Neural-network predictions for known or invented materials (not calculations):

formula, functional, remark, barrier height Φ_Bn [eV]
NiTe2 contact to single-layer BiOBr, ML-r²SCAN+rVV10 with HSE06 band edges, this method failed a lab check, -0.15